Properties predicted by machine learning for materials that may not exist (not first-principles results).

Q: What does ML-HSE06 with spin–orbit coupling give for the junction between InAlN (In fraction 0.25) and CdZnO (Cd fraction 0.25) on GaN(10−10)?
A: The predicted band gap of the second layer is 1.9 eV.

Q: What does ML-HSE06 with spin–orbit coupling give for the junction between InGaAs (In fraction 0.875) and InAlAs (In fraction 0.5) on GaP(001)?
A: The predicted band gap of the second layer is 1.2 eV.

Q: What does ML-HSE06 with spin–orbit coupling give for the junction between InGaAs (In fraction 0.75) and InP on In0.9375Ga0.0625P(110)?
A: The predicted band gap of the second layer is 1.4 eV.

Q: What does ML-HSE06 with spin–orbit coupling give for In0.3125Ga0.6875P/Sn on InP(001)?
A: The predicted band gap of the second layer is 0.41 eV.

Q: What does ML-HSE06 with spin–orbit coupling give for the junction between Si and Zn0.875Cd0.125S0.5Se0.3125Te0.1875 on Si(001)?
A: The predicted band gap of the second layer is 1.7 eV.

Task: estimate the ML-HSE06 with spin–orbit coupling result for the junction between AlAsP (P fraction 0.625) and AlGaAs (Al fraction 0.9375) on AlP(110).
Answer: predicted band gap of the second layer 1.4 eV

Q: What does ML-HSE06 with spin–orbit coupling give for the junction between InGaN (In fraction 0.0625) and AlGaN (Al fraction 0.0625) on Al0.5Ga0.5N(10−10)?
A: The predicted band gap of the second layer is 3.5 eV.

Q: What does ML-HSE06 with spin–orbit coupling give for the junction between AlAsSb (Sb fraction 0.3125) and In0.4375Al0.5625As0.1875Sb0.8125 on In0.125Al0.875Sb(001)?
A: The predicted band gap of the second layer is 1.0 eV.

Task: estimate the ML-HSE06 with spin–orbit coupling result for the junction between GaAsSb (Sb fraction 0.125) and InGaP (In fraction 0.5625) on AlAs0.25P0.75(110).
Answer: predicted band gap of the second layer 1.7 eV

Task: estimate the ML-HSE06 with spin–orbit coupling result for the junction between CdSe and GaSb on InP(001).
Answer: predicted band gap of the second layer 0.7 eV

Q: What does ML-HSE06 with spin–orbit coupling give for Al0.125Ga0.875As/In0.0625Ga0.9375As0.9375P0.0625 on In0.5625Al0.4375P(001)?
A: The predicted band gap of the second layer is 1.2 eV.

Q: What does ML-HSE06 with spin–orbit coupling give for the junction between AlPSb (Sb fraction 0.3125) and SiGe (Ge fraction 0.375) on Si0.75Ge0.25(001)?
A: The predicted band gap of the second layer is 1.0 eV.

Task: estimate the ML-HSE06 with spin–orbit coupling result for the junction between In0.1875Ga0.8125As0.6875Sb0.3125 and Al0.125Ga0.875As0.3125Sb0.6875 on GaAs(001).
Answer: predicted band gap of the second layer 0.8 eV

Task: estimate the ML-HSE06 with spin–orbit coupling result for the junction between InAsP (P fraction 0.6875) and InGaP (In fraction 0.9375) on In0.125Ga0.875P(001).
Answer: predicted band gap of the second layer 1.4 eV

Task: estimate the ML-HSE06 with spin–orbit coupling result for the junction between In0.9375Ga0.0625As0.9375Sb0.0625 and InGaAs (In fraction 0.625) on GaSb(001).
Answer: predicted band gap of the second layer 0.25 eV

Task: estimate the ML-HSE06 with spin–orbit coupling result for the junction between Si and InAlAs (In fraction 0.0625) on InP(001).
Answer: predicted band gap of the second layer 1.6 eV

Task: estimate the ML-HSE06 with spin–orbit coupling result for the junction between GaAsSb (Sb fraction 0.9375) and HgCdS (Hg fraction 0.3125) on GaAs(001).
Answer: predicted band gap of the second layer 1.4 eV

Task: estimate the ML-HSE06 with spin–orbit coupling result for the junction between Ge and SiGe (Ge fraction 0.9375) on Si0.5Ge0.5(001).
Answer: predicted band gap of the second layer 0.7 eV

Q: What does ML-HSE06 with spin–orbit coupling give for the junction between InGaAs (In fraction 0.4375) and AlAsP (P fraction 0.6875) on GaSb(110)?
A: The predicted band gap of the second layer is 0.8 eV.

Q: What does ML-HSE06 with spin–orbit coupling give for the junction between SiGe (Ge fraction 0.5625) and InGaAs (In fraction 0.4375) on GaAs(110)?
A: The predicted band gap of the second layer is 0.8 eV.

Task: estimate the ML-HSE06 with spin–orbit coupling result for the junction between ZnCdSe (Zn fraction 0.375) and InAlAs (In fraction 0.3125) on In0.4375Ga0.5625As(001).
Answer: predicted band gap of the second layer 1.8 eV

Task: estimate the ML-HSE06 with spin–orbit coupling result for the junction between AlP and Al0.75Ga0.25As0.375P0.625 on GaAs(110).
Answer: predicted band gap of the second layer 2.0 eV

Q: What does ML-HSE06 with spin–orbit coupling give for the junction between In0.375Al0.1875Ga0.4375As and In0.625Ga0.375As0.8125P0.1875 on GaAs(001)?
A: The predicted band gap of the second layer is 0.8 eV.

Q: What does ML-HSE06 with spin–orbit coupling give for Al0.25Ga0.75As/In0.5Ga0.5P on Al0.75Ga0.25As(001)?
A: The predicted band gap of the second layer is 1.9 eV.

Q: What does ML-HSE06 with spin–orbit coupling give for the junction between GaAsP (P fraction 0.5) and GaAsP (P fraction 0.875) on ZnSe(001)?
A: The predicted band gap of the second layer is 1.6 eV.

Q: What does ML-HSE06 with spin–orbit coupling give for the junction between InGaAs (In fraction 0.875) and InGaSb (In fraction 0.0625) on In0.5625Al0.4375As(001)?
A: The predicted band gap of the second layer is 0.56 eV.

Task: estimate the ML-HSE06 with spin–orbit coupling result for the junction between InGaAs (In fraction 0.5625) and AlGaAs (Al fraction 0.8125) on GaAs(001).
Answer: predicted band gap of the second layer 2.0 eV

Task: estimate the ML-HSE06 with spin–orbit coupling result for the junction between Hg0.3125Zn0.5Mg0.1875Se and MgSe on InP(001).
Answer: predicted band gap of the second layer 3.5 eV

Q: What does ML-HSE06 with spin–orbit coupling give for the junction between GaN and In0.25Al0.6875Ga0.0625N on AlN(0001)?
A: The predicted band gap of the second layer is 3.4 eV.

Q: What does ML-HSE06 with spin–orbit coupling give for Hg0.0625Mg0.9375S0.6875Se0.3125/In0.125Ga0.875As on GaAs(110)?
A: The predicted band gap of the second layer is 1.1 eV.

Q: What does ML-HSE06 with spin–orbit coupling give for the junction between AlGaAs (Al fraction 0.0625) and GaAs0.375P0.25Sb0.375 on GaAs(001)?
A: The predicted band gap of the second layer is 1.1 eV.

Task: estimate the ML-HSE06 with spin–orbit coupling result for the junction between ZnCdTe (Zn fraction 0.3125) and Hg0.25Zn0.25Cd0.5Te on In0.5625Al0.4375Sb(001).
Answer: predicted band gap of the second layer 0.9 eV